{"formula": "PrAu2Ga2", "sg": "Ibam", "xc": "ML-r2SCAN", "sunlight absorbed by an opaque piece [%]": 38}
{"formula": "BaLaCu2Sn2", "sg": "P-3m1", "xc": "ML-r2SCAN", "sunlight absorbed by an opaque piece [%]": 51}
{"formula": "HfCu2Rh", "sg": "Cmcm", "xc": "ML-r2SCAN", "sunlight absorbed by an opaque piece [%]": 45}
{"formula": "La5MgRu6", "sg": "Immm", "xc": "ML-r2SCAN", "sunlight absorbed by an opaque piece [%]": 41}